Machine-learning estimates for real and hypothetical materials

With ML-r²SCAN+rVV10 with HSE06 band edges, we obtain for Pb (111)/Sr-terminated SrZrO$_3$ (101) an n-type Schottky barrier height of 2.16 eV.
Calculations on cubic ScSb (100) on a hexagonal MgTe (11-20) substrate with ML-r²SCAN+rVV10 with HSE06 band edges (remark: this method failed a lab check) yield an n-type Schottky barrier height of 1.51 eV.
Calculations on Cu vacancy in SrCuSbOBa2 (P21/m) with ML-DFT-HSE06 (remark: further charges may be stable) yield an E(0/-1) - E$_{VBM}$ of 0.14 eV.
With ML-DFT-r2SCAN, we obtain for amorphous Sb73Y27 oxynitride with 13% N (remark: a learned potential made the glass) an estimated E$_g$ including tail states of 2.49 eV.
With ML-DFT (LDA), we obtain for AlRhCoTi (F-43m) an elastic shear modulus of 94 GPa.
With ML-r²SCAN+rVV10 with HSE06 band edges, we obtain for 1L-Bi$_2$Se$_3$ in contact with ZrSiS (remark: this method failed a lab check) an n-type Schottky barrier height of -0.51 eV.
With ML-DFT-r2SCAN, we obtain for PbZnS2 (P213) (temperature: 300) a direction-averaged phonon thermal conductivity of the isotopically pure crystal at 300 K from the Boltzmann transport equation with r2SCAN of 0.88 W/(m K).
Calculations on AuAgTl$_4$U$_2$Br$_{16}$ (P4$_2$/mnm) with ML-r²SCAN+U yield an elastic shear modulus of 5.5 GPa.